Properties predicted by machine learning for possibly hypothetical materials.

compound  symmetry  case  theory  remark  result
KPrTe4  #125  temperature: 300 K  ML-r2SCAN+rVV10  -  lattice thermal conductivity without isotope scattering 1.38 W/mK
Y2AgAl3  #99  -  ML-r2SCAN meta-GGA  -  bulk modulus K 77 GPa
K6MgTe4  #119  temperature: 300  ML-r2SCAN+rVV10  -  κL (avg., isotopically pure, 300 K, r2SCAN-BTE) 0.79 W/mK
tungsten dinitride  #194  -  ML-r2SCAN meta-GGA  without LO-TO splitting  highest optical phonon frequency at Γ 1045 cm-1
Te0.91Y0.09 glass  -  -  ML-r2SCAN with HSE06's shift  a learned potential made the glass; this method failed a lab check  estimated band gap energy by the Tauc method 0.60 eV
Te0.59As0.29S0.12 glass  -  -  ML-r2SCAN+D3  a learned potential made the glass  formation energy per atom 0.09 eV atom⁻¹
Sm3BeAlO7  #173  -  ML-PBE0  -  high-frequency relative permittivity 3.66
Mn3Ba on amorphous SiO2  -  -  ML-r2SCAN meta-GGA  a learned potential made the glass  work of adhesion Wad for rigid separation 1.93 J/m^2
Ti2MoIn  #123  -  ML-DFT (PBEsol)  -  ρ(300 K) 27.2 μΩ-cm
RaAg2GeSe2S2  I222  -  ML-r2SCAN+rVV10  -  electron band mass 0.258 m_0
CsSbS2  #155  -  ML-r2SCAN meta-GGA  -  bulk modulus K 12.0 GPa
Mn in Ir at 550 K  -  -  ML-r2SCAN meta-GGA  -  free energy of grain boundary segregation -0.16 eV
YIrS  P213  (100) surface, from the bulk band edges  ML-r2SCAN meta-GGA  -  VBM depth below vacuum 4.14 eV
Sc6TiIn5  #65  -  ML-r2SCAN meta-GGA  -  Drude plasma energy ħΩ_p 1.98 eV
struvite-type RbMgAsO4·6H2O  -  -  ML-HSE06 hybrid DFT  -  high-frequency relative permittivity 2.26
Ba5In6  #2  -  ML-r2SCAN meta-GGA  -  bulk modulus K 24.2 GPa